1. amorphous Al71Hf29 oxynitride with 10% N: ML-r2SCAN with HSE06's shift (remark: a learned potential made the glass; this method failed a lab check) predicted Eg (Tauc) 5.0 eV